Estimates from a network trained on simulations for real and hypothetical materials (not simulated directly)

Calculations on MnCa5Cu6 (space group Immm, #71) with ML-DFT-r2SCAN yield a plasma frequency of 3.90 eV.